# Properties predicted by machine learning for possibly hypothetical materials

Formula & Theory & Remark & WF_eff [eV] \\
\hline
interface between TiSn and a-Al$_2$O$_3$ & ML-r²SCAN & a learned potential made the glass; this method failed a lab check & 4.1 \\